1. BaZnSb2O5 [C2]: ML-r2SCANh static permittivity 11.8
2. B3Hf7Rh4 [No. 12]: ML-DFT-r2SCAN predicted band gap 0.00 eV
3. Na2FeGeS4 [I-4], S vacancy: ML-r2SCAN+rVV10 with HSE06 band edges (remark: further charges may be stable) transition level above valence band (0/-1) 2.22 eV
4. (3-1-21) Ta8Co surface [No. 148]: ML-DFT-r2SCAN work function 4.00 eV
5. In0.5Al0.5As0.5625P0.4375/GaSb on InP(001): ML-HSE06 with spin–orbit coupling (remark: this method failed a lab check) hole barrier from the first layer into the second -1.23 eV
6. HfAg2O3 [No. 166]: ML-DFT-r2SCAN (remark: without LO-TO splitting) top optical phonon 689 cm⁻¹
7. β-(Al0.75In0.25)2O3–β-Al1.25In0.25Ga0.5O3 heterointerface, strained to β-Al1.25Ga0.75O3 (001): an ML model of a dielectric-dependent hybrid with spin–orbit coupling (remark: this method failed a lab check) hole barrier from the first layer into the second 0.00 eV
8. In0.9375Al0.0625As0.5625P0.4375–InP heterointerface, strained to GaAs (001): ML-HSE06 with spin–orbit coupling (remark: this method failed a lab check) hole barrier from the first layer into the second 0.35 eV
9. SnSc2TeO8 [No. 46]: ML-r2SCAN+U hole mass 2.35 m_e
10. Gd14Mo5O36 [No. 5], I_O defect, under the most favorable growth conditions for the defect: ML-r2SCAN with HSE06 band edges (remark: further charges may be stable) formation energy with Fermi level in mid gap 1.79 eV
11. Ti6Mn2SbP3 [No. 12]: ML-DFT-r2SCAN plasma frequency 1.98 eV
12. CsMgAg3S3 [No. 10], carriers: electrons: ML-HSE06 with spin-orbit coupling where it matters mean electron mass 0.31 electron masses
13. Pd5Ni5Al2 [No. 12]: ML-DFT-r2SCAN shear modulus 65 GPa
14. GaPSb (37.5% Sb)–GaAs heterointerface, strained to In0.0625Ga0.9375As (001): ML-HSE06 with spin–orbit coupling (remark: this method failed a lab check) hole barrier from the first layer into the second 0.24 eV
15. Sn [No. 227], dilute solid solution of silicon: ML-DFT-r2SCAN heat of solution from its element 0.75 eV
16. Ti6NbB7Ru [No. 194]: ML-DFT-r2SCAN energy of formation -0.89 eV per atom
17. Li3EuAs2 [No. 164]: ML-r2SCAN+rVV10 energy of formation -1.04 eV per atom
18. BeZnCdS3 [Fm-3m]: ML-DFT-HSE06 static permittivity 17.4
19. In0.9375Ga0.0625As0.9375Sb0.0625–InAlAs (6.25% In) heterointerface, strained to InP (110): ML-HSE06 with spin–orbit coupling (remark: this method failed a lab check) electron barrier from the first layer into the second 0.88 eV
20. Mn16GeSi15O48 [P1]: ML-r2SCAN+U mean electron mass 0.56 electron masses
21. melt-quenched amorphous SiO2-CaO-Ga2O3-WO3 (molar ratio 38.4:30.5:13:18.1): ML-r2SCAN+rVV10 (remark: a learned potential made the glass) formation energy -2.72 eV/atom
22. Al2Rh [No. 10]: ML-DFT-r2SCAN plasma frequency 4.93 eV
23. melt-quenched amorphous Al0.67Si0.33O1.38N0.19: an ML model of a learned potential density 2.76 g/cm³
24. NbHTeSe [R3m]: ML-r2SCAN+rVV10 energy of formation -0.69 eV per atom